Surrogate-model predictions for possibly hypothetical materials (not calculations):

When Ru$_{2}$IrO$_{6}$ (110) (Pnnm, orthorhombic) is calculated with an ML model of the study of adsorption in HSE06 (starting from r²SCAN's structures), the E$_{ads}$ of CO (HSE06) is -1.91 eV.
We ran ML-RPBE on CrPt$_{5}$Si (001) (P4/mmm, tetragonal) and found that its ΔE_O (RPBE) is 0.31 eV.
We ran ML-RPBE on Ga$_{4}$Au (121) (I4/m, tetragonal) and found that its ΔE_H (RPBE) is 0.41 eV.
We ran ML-RPBE on Cu$_{3}$Al$_{5}$As$_{2}$Se$_{6}$ (111) (I-43m, cubic) and found that its ΔE_N (RPBE) is 1.01 eV.